Surrogate-model predictions

Calculations on P-6m2 WN(0001) on top of P4<sub>2</sub>/mnm MgF<sub>2</sub>(100) with estimated r2SCAN+rVV10 (remark: this method failed a lab check: work of separation) yield a work of interfacial separation of 0.64 J/m^2.
With estimated r2SCAN+rVV10, we obtain for P4/mmm TiAl(110) on top of Cmcm BaZnOS(010) (remark: this method failed a lab check: work of separation) a work of interfacial separation of 0.94 J/m^2.
With estimated r2SCAN+rVV10, we obtain for P6<sub>3</sub>/mmc Pm(0001) on top of R-3c Al<sub>2</sub>O<sub>3</sub>(0001) (remark: this method failed a lab check: work of separation) a work of interfacial separation of 1.93 J/m^2.
With estimated r2SCAN+rVV10, we obtain for I4/mcm Pt<sub>3</sub>Ge(211) on top of Fm-3m Mg<sub>2</sub>Sn(111) (remark: this method failed a lab check: work of separation) a work of interfacial separation of 2.31 J/m^2.